Rough figures, taken from calculations and perturbed at random.

Result for the O-on-As substitutional defect at the interface of In0.25Ga0.75As on (001)-oriented GaAs (at a coverage of 1.56 × 10¹⁴ atoms cm⁻²), approximate DFT-r2SCAN level, dopant energy at the interface relative to that in bulk In0.25Ga0.75As: about 0.1 eV.
In the case of Mg in place of Ga or In at the interface of In0.5Ga0.5As on InP(001) (1.43×10¹⁴ per cm²), the dopant energy at the interface relative to that in bulk In0.5Ga0.5As from approximate DFT-HSE06 is about 0.09 eV.
Within approximate DFT-r2SCAN, the E_seg (from bulk Si) for In in place of Ge or Si at the interface of Ge on Si(001) (0.84×10¹⁴ per cm²) comes to about -0.4 eV.
Note on substitutional Sn on the Al or Ga site at the AlN/GaN(0001) heterointerface (at a coverage of 2.85 × 10¹⁴ atoms cm⁻²): dopant energy at the interface relative to that in bulk GaN with approximate DFT-HSE06 is 0.10 eV.
What does approximate DFT-r2SCAN give for the dopant energy at the interface relative to that in bulk Si0.75Ge0.25 of F in an interfacial interstitial site of the Si-on-Si0.75Ge0.25(001) heterostructure (at a coverage of 0.83 × 10¹⁴ atoms cm⁻²) (remark: the alloy is an ordered stand-in)? about -0.11 eV.
Based on approximate DFT-HSE06, the dopant energy at the interface relative to that in bulk GaSb for Bi in place of Sb at the interface of InAs on GaSb(001) (1.33×10¹⁴ per cm²) is estimated at about -0.03 eV.
For a system consisting of substitutional B on the Al or Ga site at the Al0.5Ga0.5As/GaAs(001) heterointerface (at a coverage of 0.78 × 10¹⁴ atoms cm⁻²), the approximate DFT-r2SCAN dopant energy at the interface relative to that in bulk GaAs is 0.08 eV.
Next is the Se-on-N substitutional defect at the interface of In0.25Ga0.75N on (0001)-oriented GaN (at a coverage of 2.85 × 10¹⁴ atoms cm⁻²), where approximate DFT-r2SCAN puts the dopant energy at the interface relative to that in bulk GaN at -0.49 eV.
The entry for bismuth substituted for germanium or silicon at the interface of Si0.75Ge0.25 grown on Si(001) (at a coverage of 1.69 × 10¹⁴ atoms cm⁻²) (remark: the alloy is an ordered stand-in) records the approximate DFT-r2SCAN E_seg (from bulk Si) as -0.1 eV.
The short answer is that the approximate DFT-r2SCAN dopant energy at the interface relative to that in bulk In0.5Al0.5As for Cd in place of Al, Ga or In at the interface of In0.5Al0.5As on In0.5Ga0.5As(001) (1.44×10¹⁴ per cm²) is -0.15 eV.
The E_seg (from bulk Ge) that approximate DFT-r2SCAN assigns to Ge on (111) Si with C substitution for either Ge or Si at the interface (at a coverage of 0.65 × 10¹⁴ atoms cm⁻²) is -0.19 eV.
Checked the approximate DFT-r2SCAN dopant energy at the interface relative to that in bulk AlAs for Cd in place of Al or Ga at the interface of AlAs on GaAs(001) (1.56×10¹⁴ per cm²) and got -0.1 eV.
In approximate DFT-r2SCAN, the dopant energy at the interface relative to that in bulk Si0.5Ge0.5 associated with interstitial fluorine at the interface of Si0.5Ge0.5 grown on (110)-oriented silicon (at a coverage of 0.6 × 10¹⁴ atoms cm⁻²) (remark: the alloy is an ordered stand-in) is about 0.0 eV.
The approximate DFT-HSE06 number for the dopant energy at the interface relative to that in bulk GaAs of Li as an interstitial at the interface of GaAs on Ge(001) (1.55×10¹⁴ per cm²) is -0.30 eV.
